Formula	Symmetry	Method	Result
La-Ag-In compound La6Ag2In	Immm, no. 71	ML-r2SCAN	plasma frequency 1.68 eV
Th2Mg4Fe17Pt2Rh	I-4m2, no. 119	ML-r2SCAN	plasma frequency 2.82 eV
Ba-Mg compound Ba13Mg2	P-1, no. 2	ML-r2SCAN	plasma frequency 1.13 eV
Zr-Pt-Al compound ZrPt5Al4	P4/mmm, no. 123	ML-r2SCAN	plasma frequency 6.01 eV
Ba6Zn10Cu5Ni6Au6	Cmmm, no. 65	ML-r2SCAN	plasma frequency 3.16 eV
Nb-Cr-Pd-Pt compound Nb5Cr3PdPt12	P4/mmm, no. 123	ML-r2SCAN	plasma frequency 3.03 eV
La-Ni-Sn compound LaNi2Sn2	P2_1/m, no. 11	ML-r2SCAN	plasma frequency 4.07 eV
Pt13Al2	P-1	ML-r2SCAN	plasma frequency 3.84 eV
SrCaCuN2 (strontium calcium copper nitride)	Cmc2_1, no. 36	ML-r²SCAN+rVV10	plasma frequency 1.87 eV
Ti4C2BiSe	Pm-3, no. 200	ML-r2SCAN	plasma frequency 3.22 eV
D019 trititanium aluminide	-	ML-r²SCAN, from the Fermi surface	mean plasma frequency 2.21 eV
Pd6GaSe2	I4mm	ML-r2SCAN	plasma frequency 2.82 eV